Approximate values: calculated results with some random noise added.

For the metastable transition level above valence band (-1/-2) of C on N's site next to interstitial H in Si2N2O (Cmc21) (remark: C_N–H_i(-2) is lower with its parts further apart), approximate HSE06 hybrid DFT yields 4.1 eV.
For reference, the approximate r2SCAN meta-GGA segregation energy (from the interior of In0.25Ga0.75As) for substitutional Sb on the As site at the In₀.₂₅Ga₀.₇₅As/GaAs(001) interface (areal density 0.78 × 10¹⁴ cm⁻²) is about -0.05 eV.
The electron barrier from the lower sheet into the upper obtained with approximate r²SCAN+rVV10 with HSE06 band edges for PbO on SnS2 (remark: unreliable, as it has next to no gap) is 2.6 eV.
When Mg on Hf's site next to Zr on Hf's site in HfO2 (Pca21) is treated with approximate PBE0, the binding energy (positive if they attract) (Mg_Hf(-2) + Zr_Hf(0) → Mg_Hf–Zr_Hf(-2)) is about 0.2 eV.
Method: approximate HSE06 hybrid DFT; property: binding energy (positive if they attract) (Fermi level at mid-gap); structure: Hf on the Zr site next to F on the O site in m-ZrO₂; value: about 0.10 eV.
Here the segregation energy (from the interior of In0.5Al0.5As) for Sn in place of Al, Ga or In at the interface of In0.5Al0.5As on In0.5Ga0.5As(001) (1.44×10¹⁴ per cm²) is given by approximate r2SCAN meta-GGA as about -0.1 eV.
The approximate r2SCAN meta-GGA value of the metastable transition level above valence band (0/-1) for an O-site vacancy next to Y on the Zr site in zircon (ZrSiO₄) is about 2.71 eV.
Modelling interstitial H next to interstitial H in zinc-blende SiGe (F-43m, an ordered alloy) with approximate HSE06 hybrid DFT, one finds that the binding energy (positive if they attract) (H_i(-1) + H_i(+1) → H_i–H_i(0)) is about 1.78 eV.
The approximate HSE06 hybrid DFT prediction for the transition level below conduction band (-1/-2) of N on Se's site next to Ta on W's site in 2H-WSe2 (P63/mmc) is about 1.03 eV.
With exchange and correlation described by approximate r²SCAN+rVV10 with HSE06 band edges, the electron barrier for Fd-3m LaPt2(110) on Fm-3m Tl2PtCl6(110) (remark: this method failed a lab check: a barrier's change between two metals on one substrate) is about 0.1 eV.
Density functional theory with approximate r2SCAN meta-GGA puts the segregation energy (from the interior of Si0.5Ge0.5) for Li_i at the Si₀.₅Ge₀.₅/Si(111) heterointerface (areal density 1.95 × 10¹⁴ cm⁻²) (remark: the alloy is an ordered stand-in) at 0.04 eV.
Result for the R3̄ MgPSe₃(0001)/P6₃mc InN(112̄0) heterojunction, approximate r²SCAN+rVV10 with HSE06 band edges level, valence offset (film less substrate): -0.77 eV.
